Machine-learning estimates for materials that may not exist:

| compound | functional | remark | tensile modulus [GPa] |
|---|---|---|---|
| amorphous Te0.66Zr0.27Al0.07O1.454N0.341 | ML-r2SCAN+rVV10 | a learned potential made the glass | 64 |
| amorphous (Al2O3)0.653(SiO2)0.347 | ML-r2SCAN+rVV10 | a learned potential made the glass | 136 |
| amorphous Ti23In21La13Se43 | ML-r2SCAN+rVV10 | a learned potential made the glass | 46.3 |
| amorphous Ag18Ge22Si32Sb28 | ML-r2SCAN+rVV10 | a learned potential made the glass | 59 |
| amorphous (SiO2)0.795(La2O3)0.205 | ML-r2SCAN+rVV10 | a learned potential made the glass | 71 |
| amorphous Sr0.51Al0.27Y0.22O0.486N0.506 | ML-r2SCAN+rVV10 | a learned potential made the glass | 75 |
| amorphous (Ta2O5)0.692(B2O3)0.231(WO3)0.077 | ML-r2SCAN+rVV10 | a learned potential made the glass | 78 |
| amorphous Ge17Si14Se69 | ML-r2SCAN+rVV10 | a learned potential made the glass | 12.9 |
| amorphous Hf0.78Ta0.12Lu0.1O0.804N0.804 | ML-r2SCAN+rVV10 | a learned potential made the glass | 160 |
| amorphous Si55N45 (at.%, 2.551 g/cm3) | ML-r2SCAN+rVV10 | a learned potential made the glass | 179 |
| amorphous Si42Se35S23 | ML-r2SCAN+rVV10 | a learned potential made the glass | 20.9 |
| amorphous N60Al29Bi11 oxide | ML-r2SCAN+rVV10 | a learned potential made the glass | 48.2 |
| amorphous (Ta2O5)0.687(HfO2)0.261(La2O3)0.052 | ML-r2SCAN+rVV10 | a learned potential made the glass | 96 |
| amorphous Ti59Co41 oxide | ML-r2SCAN+rVV10 | a learned potential made the glass | 118 |
| amorphous Ni84Al14P2 | ML-r2SCAN | a learned potential made the glass; the modulus is about 15% above a fully relaxed glass's | 125 |
| amorphous Y49Zr34Ti17 | ML-r2SCAN | a learned potential made the glass; the modulus is about 15% above a fully relaxed glass's | 46.6 |
| amorphous Zr0.59Y0.41O1.305N0.326 | ML-r2SCAN+rVV10 | a learned potential made the glass | 129 |
| amorphous Sb22Se40S38 | ML-r2SCAN+rVV10 | a learned potential made the glass | 16.2 |
| amorphous Ta49Hf26Co25 | ML-r2SCAN | a learned potential made the glass; the modulus is about 15% above a fully relaxed glass's | 121 |
| amorphous P5Te69Se22S4 | ML-r2SCAN+rVV10 | a learned potential made the glass | 17.9 |
| 33.3In₂O₃·45.3SnO₂·21.3ZrO₂ glass | ML-r2SCAN+rVV10 | a learned potential made the glass | 118 |
| amorphous Nb21Ge27As17Se35 | ML-r2SCAN+rVV10 | a learned potential made the glass | 43.9 |
| amorphous Al0.42Hf0.3Ge0.28O0.914N0.584 | ML-r2SCAN+rVV10 | a learned potential made the glass | 151 |
| amorphous (SiO2)0.52(ZrO2)0.26(TiO2)0.22 | ML-r2SCAN+rVV10 | a learned potential made the glass | 80 |
| amorphous Si52Sr37Ba11 oxide | ML-r2SCAN+rVV10 | a learned potential made the glass | 61 |
| amorphous (SiO2)0.543(HfO2)0.394(Al2O3)0.064 | ML-r2SCAN+rVV10 | a learned potential made the glass | 89 |
| amorphous Mg75Ta25 oxide | ML-r2SCAN+rVV10 | a learned potential made the glass | 122 |
| amorphous Ga69Al24Ca7 oxynitride with 53% N | ML-r2SCAN+rVV10 | a learned potential made the glass | 142 |
| amorphous Si63Y29B8 oxynitride with 48% N | ML-r2SCAN+rVV10 | a learned potential made the glass | 127 |
| amorphous Ta87Bi13 oxide | ML-r2SCAN+rVV10 | a learned potential made the glass | 86 |
| amorphous Al91Si9 oxide | ML-r2SCAN+rVV10 | a learned potential made the glass | 154 |
| amorphous (Ta2O5)0.9(Al2O3)0.1 | ML-r2SCAN+rVV10 | a learned potential made the glass | 91 |